{"formula": "Cr1 In1 S3", "sg": "#62", "xc": "ML-r2SCAN+rVV10", "remark": "without LO-TO splitting", "highest optical phonon frequency at Γ [cm⁻¹]": 377}
{"formula": "Ni1 Rb1 Se1 Te3", "sg": "#13", "xc": "ML-r²SCAN", "remark": "without LO-TO splitting", "highest optical phonon frequency at Γ [cm⁻¹]": 248}
{"formula": "NiCN4·H2N", "sg": "#15", "xc": "ML-r2SCAN+U", "remark": "without LO-TO splitting", "highest optical phonon frequency at Γ [cm⁻¹]": 3472}
{"formula": "CsY2CuS4", "sg": "P-42m", "xc": "ML-r²SCAN", "remark": "without LO-TO splitting", "highest optical phonon frequency at Γ [cm⁻¹]": 315}